Provenance: each value below was estimated by a machine-learned model emulating the named method, and none was calculated or measured. Some random noise has been added.

The estimated r2SCAN number for the dopant segregation energy (positive if the dopant prefers the semiconductor interior to every interface site) of the Mn_i defect at the buried interface of PtGa2-covered Ge(111) (remark: an idealized interface) is about -3.4 eV.
The estimated HSE06 prediction for the pair dissociation energy (energy needed to split the neutral pair into isolated neutral defects) of Y on the Si sublattice directly beside one Al atom in an interstitial position in zircon, ZrSiO4 is about 7.6 eV.
Q: What is the estimated r2SCAN work of separation (relaxed, with the impurity staying on whichever surface gives the lower energy) for the interface between Ca(111) and Sc2O3(110) (bixbyite structure) containing 1.2e15 atoms/cm² of B (remark: not checked against measurements)? A: 1.1 J/m2.
If you need the interface segregation energy for an interstitial Cu atom sitting between the Pt2Ge film and the Si(111) surface (remark: an idealized interface), estimated r2SCAN gives -1.6 eV.
Estimated relaxed separation work for the NiAl(110)/Y-ended YB2(11-21) (aluminium diboride structure) interface with S impurities at 2.1e14 cm⁻² (remark: this method has passed no lab check, and failed one on pairs that react) (estimated r2SCAN+rVV10): 1.4 J/m2.
Estimated energy of segregation (dopant at the optimal interface site minus dopant in the semiconductor) for one Ti atom in an interstitial position at the interface of amorphous HfTiO4 on Si(001) (remark: an idealized interface; a learned potential made the glass) (estimated r2SCAN): -0.8 eV.
For a system consisting of Sn on the Zn sublattice immediately neighbouring the Al_Zn substitutional defect in wurtzite ZnO, the estimated HSE06 neutral-pair binding energy is about 0.8 eV.
Result for an interstitial Zn atom sitting between the NiSi film and the SiGe(110) surface (remark: an idealized interface), estimated r2SCAN level, segregation energy (energy change on moving the dopant from inside the semiconductor to its most stable interface site): -2.1 eV.
Within the estimated HSE06 approximation, the pair binding energy (energy of the isolated neutral defects minus that of the neutral pair) for the 1NN complex of the Se_O substitutional defect with the Cr_i defect in TiO2 (I41/amd) takes the value 0.1 eV.
With the estimated r2SCAN+rVV10 functional, the relaxed film-substrate work of separation for Nb(110) on FeB-type HfSi(210) with Zr at an areal density of 14.1 nm^-2 between them (remark: this method has passed no lab check, and failed one on pairs that react) works out to 3.3 J/m2.
System: interstitial Mn next to interstitial Ti in anatase TiO2; functional: estimated HSE06; neutral-pair binding energy: 0.02 eV.
For CuAl on Si(110) with a single Li interstitial at the interface (remark: an idealized interface), estimated r2SCAN gives the segregation energy as -0.90 eV.
[estimated HSE06] The binding energy (neutral pair relative to its separate neutral parts, positive if bound) for substitutional Bi on the S site and C on the Mo sublattice side by side in monolayer MoS2 is 1.4 eV.
Q: What is the estimated HSE06 neutral-interstitial binding energy for an interstitial F atom trapped by the dopant-decorated vacancy Ge3V in silicon? A: 2.43 eV.
